These calculated values have been blurred a little, so none is exact

* HfZrO4 (Pc), nearest-neighbour configuration of a single N atom replacing O and W at a site normally held by Hf, an ordered alloy: approximate HSE06 (remark: some electrons of N_O–W_Hf(-4) may be the host's own; some electrons of W_Hf(-3) may be the host's own; a level of N_O–W_Hf may be missing) complex binding energy for total charge -4 -0.31 eV